Properties predicted by machine learning for real and hypothetical materials (not calculations).

| Formula | Space group | System | Theory | Remark | Result |
|---|---|---|---|---|---|
| hexagonal Na3Sb (10-11) on top of zircon-type ZrSiO4 (100) | - | - | ML-r2SCAN+rVV10 with HSE06 band edges | - | VBO (Na3Sb relative to ZrSiO4) 4.55 eV |
| hexagonal CdS (10-10) on top of cubic RuAl (110) | - | - | ML-r2SCAN+rVV10 | this method failed a lab check | ideal work of separation (W_sep) 1.82 J m-2 |
| cubic YSb (100)/cubic CdSe (110) stack | - | - | ML-r2SCAN+rVV10 with HSE06 band edges | this method failed a lab check | electron Schottky barrier -0.05 eV |
| monolayer WSe2 on TiS2 | - | - | ML-r2SCAN+rVV10 with HSE06 band edges | this method failed a lab check | electron Schottky barrier 1.91 eV |
| trigonal Bi2UO6 | P-3m1 | - | ML-r2SCAN+U and HSE06 | - | electronic dielectric constant 6.16 |
| Os2IrMo | Fm-3m | (111) surface | ML-r²SCAN | - | E_vac − EF 4.97 eV |
| tetragonal BeSiAs2 | I-42d | - | ML-r²SCAN | - | average linear thermal expansion coefficient at room temperature 5.3 ppm/°C |
| Ba3Ra3Bi2O11 | Cc | - | ML-r²SCAN | - | predicted band gap Eg 2.10 eV |
| LiAgIn2Te4 | I-4 | neutral Ag vacancy, Ag-rich | ML-r2SCAN+rVV10 | - | E_f 0.85 eV |
| monoclinic Sr18Be3Bi6Sb3P5 | P2_1/m | - | ML-r2SCAN+rVV10 | - | electron effective mass m* 0.61 m0 |
| tetragonal Ta2NiIr(101) surface | I4/mmm | - | ML-r²SCAN | - | E_vac − EF 4.33 eV |
| SrZr0.75Sn0.25O3/BaZrO3 on LaYO3(001) | - | - | an ML model of a dielectric-dependent hybrid+SOC | this method failed a lab check | VBO (SrZr0.75Sn0.25O3 relative to BaZrO3) -0.19 eV |
| orthorhombic ZrHfO | Imma | - | ML-r²SCAN | - | shear elastic modulus 99 GPa |
| β-Al0.25In0.5Ga1.25O3–β-AlIn0.25Ga0.75O3 heterointerface, pseudomorphic on β-Al1.5In0.25Ga0.25O3(010) | - | - | an ML model of a dielectric-dependent hybrid+SOC | this method failed a lab check | VBO (β-Al0.25In0.5Ga1.25O3 relative to β-AlIn0.25Ga0.75O3) 0.27 eV |
| amorphous 70HfO2–16SiO2–14SrO (mol%) | - | - | ML-r2SCAN+rVV10 | a learned potential made the glass | energy of formation from the elements -3.57 eV atom⁻¹ |
| monoclinic LiMgTl2In2Cl9 | P2_1/c | - | ML-r2SCAN+rVV10 | - | hole effective mass mh* 2.34 m0 |
| single-layer WSSe (Se side down) in contact with PdBi2 | - | - | ML-r2SCAN+rVV10 | - | unrelaxed separation energy per unit area 0.33 J m-2 |
| monoclinic Rb4Ta4Pt4Mo3NiAs4(010) surface | C2 | - | an ML model of the study of adsorption in HSE06 (starting from r2SCAN's structures) | - | ΔE_ads(CO) at the HSE06 level -0.92 eV |
| tetragonal TaS2O6(100) surface | P4_2nm | from the bulk band edges | ML-r2SCAN+U | - | ionization potential 7.02 eV |
| orthorhombic CoF3 | Cmcm | - | ML-r2SCAN+U | - | hole effective mass mh* 10.4 m0 |
| triclinic NiRu4Ir7 | P-1 | - | ML-r²SCAN | - | plasma energy ħω_p 4.99 eV |
| a-Si0.72Sc0.28O1.307N0.369 | - | - | ML-r²SCAN | a learned potential made the glass | predicted electronic gap counting tail states 3.34 eV |
| I4/mmm NbPd3(101) on R3m MoS2(0001) | - | - | ML-r2SCAN+rVV10 with HSE06 band edges | this method failed a lab check | electron Schottky barrier 0.57 eV |
| interface between VRh and AlGaAs2 (001) | - | - | ML-r²SCAN | - | interface energy per unit area 0.50 J m-2 |
| monoclinic Y7Sc9SnTe7O19 | Cm | - | ML-r²SCAN | - | static εr 20.8 |
| trigonal LiAl7GaAuO13 | P3m1 | - | ML-r²SCAN | - | static εr 10.3 |
| monoclinic MgNbO3F | C2/m | - | ML-r²SCAN | without LO-TO splitting | highest-frequency Γ mode without LO–TO splitting 903 cm⁻¹ |
| trigonal Cs3RbRu2O8 | P-3m1 | neutral O monovacancy, O-rich conditions | ML-r²SCAN | - | E_f 1.98 eV |
| triclinic Ba2SrHf12N18(1-10) surface | P1 | - | ML-r²SCAN | - | ionization potential 3.54 eV |
| amorphous 91ZrO2–9SiO2 (mol%) | - | - | ML-r2SCAN with HSE06's shift | a learned potential made the glass; this method failed a lab check | predicted Tauc-plot optical bandgap 5.13 eV |
| trigonal Pd2Ta5Mo2Zr6(0001) surface | P3m1 | - | ML-RPBE | - | RPBE-calculated hydrogen adsorption energy ΔE_H* -0.76 eV |
| orthorhombic LaCa5Au2 | Immm | - | ML-r²SCAN | - | predicted band gap Eg 0.00 eV |